Task: estimate the ML-r²SCAN+rVV10 result for CoFeNbSnTeZr (R3m, rhombohedral).
Answer: energy of formation -0.4 eV per atom

Task: estimate the ML-r²SCAN result for CaMn3Ge2 (P63/mmc).
Answer: energy of formation -0.4 eV per atom

Q: What does ML-r²SCAN+rVV10 give for K4Mg2TiRhO6F6 (I-4)?
A: The energy of formation is -2.7 eV per atom.

Task: estimate the ML-r²SCAN result for Ca2VO4F (P21/c).
Answer: energy of formation -3.3 eV per atom